Surrogate-model predictions

[estimated r2SCAN+rVV10] P41212 Ti5Si4(001) on Pm-3m MgAu(100): W_sep = 2.81 J m⁻²
[estimated r2SCAN+rVV10] P6_3/mmc rhodium monotelluride (10-10)/P6_3/mmc Pm (0001): W_sep = 2.55 J m⁻²
[estimated r2SCAN+rVV10] Im-3m Li(100) on C2/m NbTe2(20-1): W_sep = 1.54 J m⁻²
[estimated r2SCAN+rVV10] Pm-3m ThRh3 (110)/P4mm lead titanate (100) (remark: this method failed a lab check: work of separation): W_sep = 2.44 J m⁻²
[estimated r2SCAN+rVV10] Fm-3m silver (100)/P4/nmm zirconium silicon selenide (001): W_sep = 0.85 J m⁻²
[estimated r2SCAN+rVV10] P6/mmm NbAu2(11-20) on Cmc21 Sr2Nb2O7(010) (remark: this method failed a lab check: work of separation): W_sep = 1.3 J m⁻²
[estimated r2SCAN+rVV10] Pm-3m lanthanum tristannide (110)/Pnma strontium hafnate (001) (remark: this method failed a lab check: work of separation): W_sep = 1 J m⁻²
[estimated r2SCAN+rVV10] Be(0001) on AlN(11−20) (wurtzite structure) (remark: this method failed its lab check): W_sep = 1.76 J m⁻²
[estimated r2SCAN+rVV10] P6/mmm YGa2 (10-11)/P-3m1 dititanium oxide (10-10): W_sep = 3.11 J m⁻²
[estimated r2SCAN+rVV10] R-3m RbTbS2(10-14) on Fm-3m SnTe(110): W_sep = 0.41 J m⁻²
[estimated r2SCAN+rVV10] cobalt aluminide (110) deposited on YB-terminated yttrium diboride (11−21) (remark: this method has passed no lab check, and failed one on pairs that react): W_sep = 3.39 J m⁻²
[estimated r2SCAN+rVV10] Fm-3m sodium selenide (111)/P-3m1 zirconium disulfide (0001): W_sep = 0.29 J m⁻²
[estimated r2SCAN+rVV10] Pm-3m SrHg (100)/I4/mmm neodymium oxytelluride (103) (remark: this method failed a lab check: work of separation): W_sep = 0.93 J m⁻²
[estimated r2SCAN+rVV10] P6_222 niobium digermanide (0001)/Pnnm Pd2B (101): W_sep = 2.77 J m⁻²
[estimated r2SCAN+rVV10] Pm-3m VTc (110)/P6_3mc cadmium selenide (0001)A (remark: this method failed a lab check: work of separation): W_sep = 2.15 J m⁻²
[estimated r2SCAN+rVV10] P6/mmm niobium diboride (0001)/P2_12_12 Pd7Se4 (010): W_sep = 4.07 J m⁻²
[estimated r2SCAN+rVV10] R-3m SrSn2As2 (0001)/I4_1/amd tin (101): W_sep = 0.62 J m⁻²
[estimated r2SCAN+rVV10] Pm-3m NbIr3 (110)/Fm-3m aluminum (100): W_sep = 5.5 J m⁻²
[estimated r2SCAN+rVV10] P4_2/mnm ruthenium dioxide (100)/P6_3/mmc nickel arsenide (10-10): W_sep = 1.24 J m⁻²
[estimated r2SCAN+rVV10] I4/mmm indium (110)/C2/c bismuth vanadate (11-1) (remark: this method failed a lab check: work of separation): W_sep = 0.61 J m⁻²
[estimated r2SCAN+rVV10] Cmcm yttrium monosilicide (111)/R-3m SrZrN2 (10-14) (remark: this method failed a lab check: work of separation): W_sep = 1.14 J m⁻²
[estimated r2SCAN+rVV10] R-3m LiRhO2(0001) on R-3m MgAl2Se4(0001): W_sep = 0.36 J m⁻²
[estimated r2SCAN+rVV10] R-3m RbHoSe2(10-14) on I-42d CuGaS2(110): W_sep = 0.48 J m⁻²
[estimated r2SCAN+rVV10] I4/mmm Li2CN2(101) on P-421m AgYTe2(100): W_sep = 0.29 J m⁻²